OsPSb is characterized by a room-temperature ML-estimated high-frequency dielectric constant of 17.